Machine-learning estimates, not calculations

Co2MnSi (110) [Fm-3m]/PrScO3 (100) [Pnma] interface by ML-r2SCAN+rVV10 (remark: this method failed a lab check: work of separation) -> interface separation energy 1.78 J/m^2